Formula  Symmetry  System  Functional  Lattice thermal conductivity of a polycrystal with 100 nm grains [W m-1 K-1]
IrSSbO$_{6}$  Pm  temp. 300 K  ML-r²SCAN+U  2.1
MnZn$_{6}$InS$_{9}$  P1  temp. 300 K  ML-r2SCAN  4.1
Y$_{3}$CrS$_{6}$  Pnnm  temp. 300 K  ML-r2SCAN  2.2
double perovskite Sr$_{2}$CaTeO$_{6}$  -  temp. 300 K  ML-r2SCAN  2.2
C$_{18}$H$_{20}$N$_{4}$NiO$_{6}$  P-1  temp. 300 K  ML-r2SCAN  1.9
SrSbO$_{2}$F  P2$_{1}$/m  temp. 300 K  ML-r2SCAN  1.9
Y$_{2}$ZrMoPb$_{3}$O$_{11}$  C2/c  temp. 300 K  ML-r²SCAN+U  1.2
Y(SH)S  P2$_{1}$/m  temp. 300 K  ML-r2SCAN  2.8
SnWMoO$_{6}$  P4$_{2}$nm  temp. 300 K  ML-r2SCAN  8
Cs$_{2}$ZnO$_{3}$  Cmce  temp. 300 K  ML-r²SCAN+U  0.9
BaCoTeO6  C2  at 300 K  ML-r²SCAN+U  4.2
Ag2InGaSe4  I-4  at 300 K  ML-r²SCAN+rVV10  0.5
CuCd2GaS4  I-42m  at 300 K  ML-r²SCAN+rVV10  2.7
CuNi(SO4)2  P21/c  at 300 K  ML-r2SCAN  3.0
SrSc$_{2}$TiS$_{6}$  P2$_{1}$/c  temp. 300 K  ML-r2SCAN  1.4
Sr7Sb2SeO7  Pmn21  at 300 K  ML-r2SCAN  1.7